# Surrogate-model predictions for possibly hypothetical materials (not first-principles results)

We ran ML-DFT (r2SCAN) on Ti3Be on amorphous ZrO2 with 2 O/nm² between them (remark: a learned potential made the glass) and found that its unrelaxed W_ad is 4.46 J m-2.

We ran ML-DFT (r2SCAN) on the Mg3Ag–amorphous ZrO2 interface (remark: a learned potential made the glass) and found that its unrelaxed W_ad is 1.95 J m-2.